Calculated results with some random noise added

Compound & Space group & Case & Theory & Remark & Result \\
\hline
wurtzite ZnO & - & Ta interstitial in the +3 charge state & approximate HSE06 & In r2SCAN a form with the displaced host atom further from the guest, or the host further rearranged, lies up to 0.6 eV below the lowest compact form; In r2SCAN, at the highest saddle, a mostly filled level lies 0.18 eV above the host's conduction edge, so with that method's gap the defect may not hold this charge there & migration barrier (within the (0 0 1) plane) 1.49 eV \\
alpha-Al2O3 & R-3c & C in place of one O atom paired with Hf at an Al site & approximate HSE06 & - & defect-pair binding energy for C_O(0) + Hf_Al(+1) → C_O–Hf_Al(+1) 0.6 eV \\
rock-salt MgO & - & complex of fluorine in place of one oxygen atom and gallium on the magnesium site & approximate HSE06 & - & binding energy of the 0 complex 1.43 eV \\
sinoite (Si2N2O) & - & nearest-neighbour pair of substitutional O on the N site and the B-on-Si substitution & approximate HSE06 & - & charge-neutral pair binding energy 5.79 eV \\
m-ZrO2 & - & complex of interstitial O and interstitial O & approximate HSE06 & - & E(+2/+1) − E_VBM 1.57 eV \\
α-quartz SiO2 & - & one O atom in an interstitial position immediately neighbouring Zr substituting for Si & approximate HSE06 & - & complex binding energy, Zr_Si(0) + O_i(+1) → Zr_Si–O_i(+1) 0.76 eV \\
SiC & F-43m & interstitial Pd, q = +1, 3C, unpaired electrons: 1 & approximate r2SCAN & - & migration barrier (in all three dimensions) 1.15 eV \\
TiO2 & - & substitutional Sr on the Ti sublattice diffusing with a Ti vacancy in the -6 charge state, rutile & approximate HSE06 & The guest and the vacancy have formal charges of one sign, so they may repel, and be kept together only by the definition & energy barrier for diffusion (excluding formation) (in all three dimensions) 1.84 eV \\
bulk 2H-MoS2 & - & V_Mo-V_Mo pair & approximate HSE06 & v_Mo–v_Mo(-3) may not be converged; v_Mo–v_Mo can rearrange into a lower defect & binding energy (positive if they attract) (v_Mo(-2) + v_Mo(-1) → v_Mo–v_Mo(-3)) 1.84 eV \\
zinc-blende InP & - & complex of Si at an In site and a Zn_In substitution & approximate HSE06 & - & binding energy (positive if they attract) (Fermi level at the conduction band's bottom) -0.19 eV \\
monoclinic HfO2 & - & first-neighbour pair formed by a single Ti atom replacing Hf and Al on the Hf sublattice & approximate HSE06 & - & thermodynamic -1/-2 level above the valence band 3.84 eV \\
Hf0.5Zr0.5O2 in hafnia's polar orthorhombic form, with Hf and Zr in alternate (001) planes & - & nearest-neighbour configuration of substitutional Y on the Hf site and Sc occupying one Hf site & approximate HSE06 & the host may rearrange around Sc_Hf–Y_Hf(+2); the host may rearrange around Sc_Hf–Y_Hf(+1) & +2/+1 level, VBM-referenced 0.74 eV \\
zinc-blende GaSb & F-43m & nearest-neighbour configuration of the Be-on-Ga substitution and Te substituting for Sb & approximate HSE06 & - & binding energy for all-neutral constituents 1.4 eV \\
zinc-blende ZnS & F-43m & Ag on Zn's site next to a vacancy of Zn & approximate HSE06 & Ag_Zn–v_Zn can rearrange into a lower defect & -1/-2 charge-state transition energy above the VBM 1.43 eV \\
sphalerite ZnTe & - & P on Te's site next to P on Te's site & approximate HSE06 & - & binding energy (positive if they attract) (P_Te(-1) + P_Te(-1) + 3 h⁺ → P_Te–P_Te(+1)) -0.01 eV \\
bixbyite Y2O3 & - & substitutional N on the O site directly beside Ge substituting for Y & approximate HSE06 & some electrons of Ge_Y–N_O(-3) may be the host's own & position of the -2/-3 level above the VBM 5.52 eV \\
bixbyite indium(III) oxide & Ia$\bar{3}$, No. 206 & interstitial vanadium diffusion, triply positive, unpaired electrons: 2 & approximate DFT-r2SCAN & - & migration barrier for 3D percolation 1.14 eV \\
wurtzite GaN & P63mc & complex of lithium at a gallium site and scandium replacing a gallium atom & approximate HSE06 & - & +1/0 level relative to the VBM 0.05 eV \\
beta-Si3N4 & - & substitutional Hf on the Si site next to the Al-on-Si substitution & approximate HSE06 & some electrons of Al_Si–Hf_Si(-2) may be the host's own & -1/-2 thermodynamic level (from VBM) 5.24 eV \\
zinc-blende CdTe & F-43m & Na substituting for Cd beside Cl on the Te site & approximate HSE06 & - & binding energy (positive if they attract) (Fermi level at the conduction band's bottom) 0.7 eV \\
fluorite CaF2 & - & diffusing He interstitials [0] & approximate r2SCAN & - & migration barrier (in all three dimensions) 2.32 eV \\
diamond cubic Si & Fd-3m & one N atom in place of a host Si atom directly beside the Ge-on-Si substitution & approximate HSE06 & - & +1/0 thermodynamic level (from VBM) 0.77 eV \\
GaP & - & diffusing Ti interstitials carrying total charge +1, zinc-blende, unpaired electrons: 3 & approximate r2SCAN & - & migration enthalpy (in all three dimensions) 1.76 eV \\
Cu2O & Pn-3m & interstitial Fe atom in charge state +1, cuprite, unpaired electrons: 3 & approximate r2SCAN & The search reached its limit of time before it had tried every likely hop, so a lower path is likelier than usual; The lowest form's or the saddle's largest moves, in the smaller cell and then in HSE06, add up to over 0.8 Å, so HSE06's value is less sure & migration barrier (in all three dimensions) 1.19 eV \\